Estimated by a model fitted to DFT

When the Nb-Mo pair (Nb_Hf–Mo_Hf) in baddeleyite-type HfO2 is calculated with ML-predicted HSE06, the pair binding energy for Fermi level at the conduction band minimum (energy released on pairing) is -0.35 eV. When the K-Bi pair (K_C–Bi_Si) in 4H-SiC is calculated with ML-predicted HSE06, the pair binding energy for Bi_Si⁺¹ + K_C⁻¹ → (Bi_Si–K_C)⁰ (energy released on pairing) is 1.72 eV.